Surrogate-model predictions

Q: What does estimated HSE06 give for I on O's site next to interstitial Ni in monoclinic HfO2 (remark: shallow levels aren't counted)?
A: The ε(+4/+3) referenced to the valence band edge is 0.8 eV.

Task: estimate the surrogate HSE06 result for a complex of Hf occupying one Zn site and a single Ag atom replacing Zn at nearest-neighbour separation in ZnTe (space group F-43m).
Answer: binding energy (positive if they attract) (Ag_Zn(-1) + Hf_Zn(0) → Ag_Zn–Hf_Zn(-1)) 0.11 eV

Q: What does ML-HSE06 give for the 1NN complex of one F atom in an interstitial position with the As vacancy in zinc-blende GaAs?
A: The binding energy associated with v_As(-1) + F_i(-1) → v_As–F_i(-2) is 0.83 eV.

Q: What does ML-HSE06 give for the As_Si substitutional defect as a nearest neighbour of the O_i defect in β-Si3N4?
A: The binding energy (positive if they attract) (As_Si(-1) + O_i(-2) → As_Si–O_i(-3)) is -0.31 eV.

Q: What does ML-HSE06 give for C on O's site next to a vacancy of O in hexagonal La2O3 (space group P-3m1)?
A: The binding energy of the pair in charge state +1 is 0.68 eV.

Q: What does surrogate HSE06 give for the O interstitial adjacent to one K atom in an interstitial position in alpha-quartz SiO2 (space group P3221)?
A: The neutral-state association energy is 5.04 eV.

Task: estimate the ML-estimated HSE06 result for Fe on interstitial sites in charge state 0 in SnO (space group P4/nmm) (tetragonal).
Answer: migration barrier 0.64 eV

Q: What does ML-predicted r2SCAN give for Zn in interstitial configuration in charge state +2 in monoclinic ZrO2?
A: The hopping barrier for long-range diffusion is 2.16 eV.

Q: What does estimated HSE06 give for a N_i interstitial next to a nickel atom at an interstitial site in wurtzite GaN (remark: shallow levels aren't counted)?
A: The depth of the +3/+2 level below the CBM is 3.14 eV.

Task: estimate the ML-HSE06 result for Ta replacing a Mo atom beside Hf on the Mo site in bulk 2H-MoS2.
Answer: fixed-charge binding energy for Hf_Mo(0) + Ta_Mo(-1) → Hf_Mo–Ta_Mo(-1) -0.03 eV

Task: estimate the ML-estimated HSE06 result for a nearest-neighbor pair of interstitial C and a Si_Cu substitution in cuprite Cu2O (remark: shallow levels aren't counted).
Answer: transition level above valence band (0/-1) 1.24 eV

Q: What does ML-HSE06 give for a Te atom occupying a S site beside Ag on the Zn site in cubic ZnS?
A: The binding energy of the neutral pair is 0.47 eV.

Task: estimate the ML-estimated HSE06 result for Cl on O's site next to interstitial Li in β-Ga2O3.
Answer: reaction energy gain for Cl_O(+1) + Li_i(+1) → Cl_O–Li_i(+2) -0.35 eV

Task: estimate the estimated HSE06 result for a nearest-neighbor pair of S at an O site and Ca on the Al site in θ-Al2O3.
Answer: binding energy for E_F pinned at mid-gap 0.08 eV

Q: What does ML-HSE06 give for the 1NN complex of one Ga atom in place of a host Si atom with substitutional Hf on the Si site in 4H-SiC (space group P63mc)?
A: The pair binding energy (Ga_Si(0) + Hf_Si(0) → Ga_Si–Hf_Si(0)) is 0.05 eV.

Task: estimate the estimated HSE06 result for a single F atom replacing O and an interstitial C atom side by side in α-quartz GeO2 (space group P3121).
Answer: equilibrium binding energy at the conduction band's bottom 1.37 eV

Task: estimate the ML-predicted HSE06 result for the first-neighbour pair formed by the Se_F substitutional defect and a single Zr atom replacing Ca in fluorite CaF2 (remark: shallow levels aren't counted).
Answer: +3/+2 thermodynamic level (from VBM) 2.32 eV

Q: What does ML-HSE06 give for the first-neighbour pair formed by the Pd-on-Si substitution and the Zn-on-Si substitution in diamond cubic Si (space group Fd-3m) (remark: shallow levels aren't counted)?
A: The 0/-1 level, VBM-referenced is 0.93 eV.

Q: What does ML-HSE06 give for substitutional P on the O site and one S atom in place of a host O atom side by side in rhombohedral LaAlO3?
A: The defect-pair binding energy for P_O(+3) + S_O(+2) → P_O–S_O(+5) is 1.2 eV.

Task: estimate the ML-predicted HSE06 result for a single Mg atom replacing Al as a nearest neighbour of Te occupying one N site in wurtzite AlN.
Answer: defect-pair binding energy for Mg_Al(-1) + Te_N(+1) → Mg_Al–Te_N(0) 0.86 eV

Task: estimate the surrogate HSE06 result for a S_O substitution beside Na on the In site in cubic In2O3 (remark: shallow levels aren't counted).
Answer: thermodynamic charge transition level (+5/+4) from the valence band 0.47 eV

Task: estimate the ML-estimated HSE06 result for Ni on B's site next to Ti on B's site in cubic BN.
Answer: complex binding energy for total charge +1 0.29 eV

Task: estimate the surrogate HSE06 result for Fe on Ga's site next to interstitial K in zinc-blende GaP (space group F-43m).
Answer: binding energy (positive if they attract) (Fermi level at the valence band's top) 0.19 eV

Task: estimate the estimated HSE06 result for a nearest-neighbor pair of substitutional phosphorus on the beryllium sublattice and arsenic at an oxygen site in wurtzite BeO (remark: shallow levels aren't counted).
Answer: E(+4/+3) − E_VBM 0.4 eV

Q: What does surrogate HSE06 give for Si on the O site next to a Be atom at an interstitial site in fluorite CeO2?
A: The binding energy of the neutral pair is 2.27 eV.

Task: estimate the ML-HSE06 result for a nearest-neighbor pair of a missing selenium atom and substitutional titanium on the tungsten sublattice in 2H-WSe2 (space group P63/mmc).
Answer: charge-conserving binding energy for Ti_W(-2) + v_Se(0) → Ti_W–v_Se(-2) 0.22 eV

Q: What does ML-r2SCAN give for the As interstitial, q = +5 in hafnon, HfSiO4?
A: The migration barrier is 1.47 eV.

Q: What does ML-estimated r2SCAN give for interstitial Fe in charge state 0 in LiTaO3 (rhombohedral)?
A: The diffusion barrier is 0.74 eV.

Task: estimate the ML-r2SCAN result for sulfur migration by the interstitial mechanism in YF3 (space group Pnma) (orthorhombic, charge +2).
Answer: hopping barrier for long-range diffusion 1.16 eV

Task: estimate the ML-predicted HSE06 result for interstitial F diffusion in Sc2O3 (space group Ia-3) (bixbyite, charge -1).
Answer: migration barrier 1.57 eV

Q: What does estimated HSE06 give for the +1 state of Au on interstitial sites in YOF (rhombohedral)?
A: The hopping barrier for long-range diffusion is 1.32 eV.

Q: What does ML-predicted HSE06 give for Ba on Zr's site next to W on Hf's site in HfZrO4 (space group Pc) (an ordered alloy)?
A: The association energy for Ba_Zr(-2) + W_Hf(-4) → Ba_Zr–W_Hf(-6) is -0.61 eV.